Approximate values: calculated results with some random noise added.

Here the electron barrier from the lower sheet into the upper for BiOCl/LaOBr bilayer is given by approximate r²SCAN+rVV10 with HSE06 band edges as -2.4 eV.
Here the valence offset (film less substrate) for the trigonal ZrS2 (0001)/rhombohedral IrF3 (0001) interface is given by approximate r²SCAN+rVV10 with HSE06 band edges as -0.30 eV.
Within the approximate r²SCAN approximation, the metastable transition level above valence band (+2/+1) for the H–H complex (H_i–H_i) in theta-Al2O3 takes the value 4.15 eV.
The binding energy (positive if they attract) (Te_As(+1) + Te_As(+1) → Te_As–Te_As(+2)) that approximate HSE assigns to Te on As's site next to Te on As's site in zinc-blende GaAs (F-43m) is -0.50 eV.
In the case of Al in place of Ge or Si at the interface of Si0.75Ge0.25 on Si(001) (1.69×10¹⁴ per cm²) (remark: the alloy is an ordered stand-in), the partition energy (inside Si0.75Ge0.25 less inside Si) from approximate HSE is about -0.2 eV.
In the approximate r²SCAN description of In diffusing interstitially in ZrO2 (P2_1/c, monoclinic, monoclinic, q = +3), the upper bound on the migration barrier (in all three dimensions) is 2.8 eV.
Within approximate r²SCAN+rVV10, the unrelaxed work of separation for single-layer SnSe2 in contact with Al (110) (remark: the sheet didn't stay whole) comes to 6.19 J/m².
Approximate r²SCAN predicts the free energy of segregation to grain boundaries for Be-doped W at 800 K to be about -1.9 eV.
Next is Ga for Ge in plane 4 (site 3, with 2 Ge and 2 Si as neighbours) at a contact of amorphous Ti0.50(Si,Ge)0.50 on Si0.5Ge0.5, sample 1, where approximate r²SCAN (VASP, relaxed, force limit: 0.01) puts the shift of the electron barrier at 0.8 eV.
Approximate r²SCAN+rVV10 predicts the work of separation for orthorhombic Co2Si (101) on tetragonal Pb2ZrTiO6 (100) [perovskite (110)] (remark: this method failed a lab check: work of separation) to be about 1.90 J/m².
